Approximate values from a learned model for real and hypothetical materials.

With ML-r2SCAN meta-GGA, we obtain for Ca₃Pt₂P₄ (space group C2/m) a Drude plasma energy ħΩ_p of 3.3 eV. With ML-r2SCAN meta-GGA, we obtain for ErAlGe (space group Cmcm) a Drude plasma frequency calculated with r2SCAN of 4.3 eV. Calculations on Fe₂Ni₈Sn (space group C2/m) with ML-r2SCAN meta-GGA yield a Drude plasma energy ħΩ_p of 4.8 eV. With ML-r²SCAN+rVV10, we obtain for CuAg5Se4 (space group I4/mmm) a Drude plasma energy ħΩ_p of 3.8 eV. Calculations on La₂Ni₂B₂C (space group C2/m) with ML-r2SCAN meta-GGA yield a Drude plasma energy ħΩ_p of 3.3 eV. Calculations on SrOsSi (space group P4/nmm) with ML-r2SCAN meta-GGA yield a Drude plasma energy ħΩ_p of 1.9 eV. Calculations on SrHf₃Zr₃Cu₄ (space group P4/mmm) with ML-r2SCAN meta-GGA yield a Drude plasma energy ħΩ_p of 3.1 eV. Calculations on La₈NbSi₂MoAu₂ (space group Pm) with ML-r2SCAN meta-GGA yield a Drude plasma energy ħΩ_p of 1.7 eV. Calculations on LaZr₃ScAu₃ (space group Amm2) with ML-r2SCAN meta-GGA yield a Drude plasma energy ħΩ_p of 2.6 eV. With ML-r2SCAN meta-GGA, we obtain for ThTe₂ (space group P6̄2m) a Drude plasma energy ħΩ_p of 0.9 eV. With ML-r2SCAN meta-GGA, we obtain for Ni5Ag2Sr (space group I4/mcm) a Drude plasma energy ħΩ_p of 3.3 eV. Calculations on La₂NiPdSb₂ (space group P6̄m2) with ML-r2SCAN meta-GGA yield a Drude plasma energy ħΩ_p of 1.7 eV.